Output of a DFT surrogate for materials that may not exist

Fe3BiH4O8 (Pmn2_1) / ML-r²SCAN / ε(0): 23.3
K2LiAlO3 (C2) / ML-r²SCAN / ε(0): 8.8
MgZr4O9 (C2/m) / ML-r²SCAN / ε(0): 19.7
Cu2CrAlO4 (P-3m1) / ML-r²SCAN / ε(0): 9.1
La2TaBiO7 (C2/c) / ML-r²SCAN / ε(0): 41.3
CsSc3AgPb5AuO16 (Cc) / ML-r2SCAN+rVV10 and HSE06 / ε(0): 17.9
AuCr3O8 (C2/m) / ML-r2SCAN+U and HSE06 / ε(0): 7.8
RaSr3Sb2O (I4mm) / ML-r2SCAN and r2SCAN+rVV10 / ε(0): 17.4